Surrogate-model predictions

| formula | theory | remark | result |
|---|---|---|---|
| film of HfH<sub>2</sub>(101) on Mo<sub>2</sub>N(100) | ML-predicted r2SCAN+rVV10 | - | work of separation per unit area 3.26 J m⁻² |
| I4/mcm Mo5Si3(100) on P-3m1 HfTe2(0001) | ML-predicted r2SCAN+rVV10 | - | work of separation per unit area 1.06 J m⁻² |
| film of RuB<sub>2</sub>(001) on Y<sub>4</sub>C<sub>5</sub>(100) | ML-predicted r2SCAN+rVV10 | - | work of separation per unit area 2.21 J m⁻² |
| film of Al(100) on CaAg(001) | ML-predicted r2SCAN+rVV10 | - | work of separation per unit area 1.84 J m⁻² |
| film of V<sub>5</sub>Si<sub>3</sub>(110) on Zr<sub>2</sub>Ni(110) | ML-predicted r2SCAN+rVV10 | - | work of separation per unit area 4.06 J m⁻² |
| film of NbIr(100) on TiAl(101) | ML-predicted r2SCAN+rVV10 | - | work of separation per unit area 5.15 J m⁻² |
| Fm-3m Al(100) on Fm-3m YH2(111) | ML-predicted r2SCAN+rVV10 | - | work of separation per unit area 1.48 J m⁻² |
| I4/mmm ZrH2(112) on I41/a CaMoO4(112) | ML-predicted r2SCAN+rVV10 | this method failed a lab check: work of separation | work of separation per unit area 1.48 J m⁻² |
| Mg(0001)/PdSi(011) | ML-predicted r2SCAN+rVV10 | this method has passed no lab check, and failed one on pairs that react | interface separation energy 1.99 J m⁻² |
| film of IrSi(011) on Ta<sub>2</sub>GaC(0001) | ML-predicted r2SCAN+rVV10 | - | work of separation per unit area 4.52 J m⁻² |
| film of ZrSiS(001) on BaTe<sub>3</sub>(001) | ML-predicted r2SCAN+rVV10 | this method failed a lab check: work of separation | work of separation per unit area 0.29 J m⁻² |
| film of Ag(100) on BaTe<sub>2</sub>(101) | ML-predicted r2SCAN+rVV10 | this method failed a lab check: work of separation | work of separation per unit area 1.2 J m⁻² |